Properties predicted by machine learning for possibly hypothetical materials.

Q: What does ML-r2SCAN+rVV10 give for Pd4Cu5 (I4/mmm)?
A: The cohesive energy E_c is 4.32 eV/atom.

Q: What does ML-DFT-r2SCAN give for triclinic Be2CaF10Li2Mg (No. 2)?
A: The cohesive energy E_c is 5.10 eV/atom.

Task: estimate the ML-DFT-r2SCAN result for rhombohedral Re21Si3Ti5 (No. 160).
Answer: cohesive energy E_c 7.16 eV/atom

Task: estimate the ML-r2SCAN+rVV10 result for tetragonal CMg2N4Ti (No. 119).
Answer: cohesive energy E_c 5.47 eV/atom

Q: What does ML-r2SCAN+rVV10 give for triclinic AgS4SiV (No. 2)?
A: The cohesive energy E_c is 4.36 eV/atom.

Q: What does ML-DFT-r2SCAN give for orthorhombic CuS2Sb (No. 19)?
A: The cohesive energy E_c is 3.39 eV/atom.

Task: estimate the ML-r2SCAN+rVV10 result for monoclinic CsPSe3Sr (No. 14).
Answer: cohesive energy E_c 3.65 eV/atom

Q: What does ML-r2SCAN+rVV10 give for triclinic Cl2CuH6P4Sb6 (No. 2)?
A: The cohesive energy E_c is 2.87 eV/atom.

Task: estimate the ML-DFT-r2SCAN result for orthorhombic AcAs4Co4Zn (No. 65).
Answer: cohesive energy E_c 3.95 eV/atom

Q: What does ML-DFT-r2SCAN give for monoclinic GaO3Rb3 (No. 12)?
A: The cohesive energy E_c is 3.66 eV/atom.

Q: What does ML-DFT-r2SCAN give for orthorhombic Ca2Rh5Te (No. 55)?
A: The cohesive energy E_c is 4.59 eV/atom.

Q: What does ML-r2SCAN+rVV10 give for Ge2H6NI2 (P-1)?
A: The cohesive energy E_c is 2.99 eV/atom.

Task: estimate the ML-DFT-r2SCAN result for rhombohedral Fe6Mg3Sn2Y (No. 160).
Answer: cohesive energy E_c 3.64 eV/atom

Q: What does ML-r2SCAN+rVV10 give for hexagonal AgLa2NaO4 (No. 194)?
A: The cohesive energy E_c is 5.68 eV/atom.

Q: What does ML-r2SCAN+rVV10 give for tetragonal CaIn2N4Ti (No. 82)?
A: The cohesive energy E_c is 4.79 eV/atom.

Q: What does ML-DFT-r2SCAN give for monoclinic silicon telluride (No. 15)?
A: The cohesive energy E_c is 3.29 eV/atom.

Q: What does ML-DFT-r2SCAN give for rhombohedral Ag2Al7CaCo2 (No. 166)?
A: The cohesive energy E_c is 3.85 eV/atom.

Q: What does ML-DFT-r2SCAN give for hexagonal CGeLa2 (No. 194)?
A: The cohesive energy E_c is 5.29 eV/atom.

Q: What does ML-DFT-r2SCAN give for tetragonal Cu3Ge10Mg2Sc4Y6 (No. 115)?
A: The cohesive energy E_c is 4.56 eV/atom.

Q: What does ML-DFT-r2SCAN give for Zr12AlSn3 (P4/mmm)?
A: The cohesive energy E_c is 5.48 eV/atom.

Q: What does ML-r2SCAN+rVV10 give for orthorhombic Au2BiCa2Rh14Ru10 (No. 47)?
A: The cohesive energy E_c is 5.66 eV/atom.

Q: What does ML-r2SCAN+rVV10 give for tetragonal AgCuSe4SiSr (No. 82)?
A: The cohesive energy E_c is 3.97 eV/atom.

Task: estimate the ML-r2SCAN+rVV10 result for orthorhombic ClFGe (No. 62).
Answer: cohesive energy E_c 3.61 eV/atom

Task: estimate the ML-DFT-r2SCAN result for cubic In2PdSn (No. 216).
Answer: cohesive energy E_c 3.24 eV/atom